Learned estimates of DFT results for real and hypothetical materials (not simulated directly):

When Au2VSi in P21 is calculated with ML-r2SCAN, the free-carrier plasma frequency is 2.0 eV.

When MgGa3Al2 in Cmmm is calculated with ML-r2SCAN (remark: without LO-TO splitting), the highest-frequency Γ mode without LO–TO splitting is 286 cm^-1.

When Ga5Ge3 in Pm is calculated with ML-r2SCAN, the estimated Eg is 0.0 eV.

When the Ga0.75In0.25N/Ga0.8125In0.1875N heterojunction, strained to Cd0.25Zn0.75O (0001) is calculated with ML-HSE06+SOC (remark: this method failed a lab check), the Ec(In0.1875Ga0.8125N) - Ec(In0.25Ga0.75N) is 0.1 eV.

When BH5CBrO2 in C2 is calculated with ML-r2SCAN+rVV10, the mh is 5 m_0.

When Sn2TaSe2 in Fmm2 is calculated with ML-r2SCAN+rVV10, the E_form is -0.5 eV/atom.

We ran ML-r2SCAN on a neutral N vacancy in MnHf2TaN5 in Cm (N-rich) and found that its defect formation enthalpy ΔHf is 2.9 eV.

We ran ML-r2SCAN+rVV10 on NaPuHfI4Br4 in C2/m and found that its estimated Eg is 1.0 eV.